Estimated by a model fitted to DFT

Within surrogate r²SCAN+rVV10, MoSi2(001) with a Ni3C(10-14) overlayer is found to have a work of separation W_sep of 4.68 J/m².
Within surrogate r²SCAN+rVV10, Sr3Ti2O7(001) with a CaTiO3(010) overlayer is found to have a work of separation W_sep of 2.76 J/m².
TmOI(001) with a Sb2S3(101) overlayer was studied in surrogate r²SCAN+rVV10, where its work of separation W_sep equals 0.19 J/m².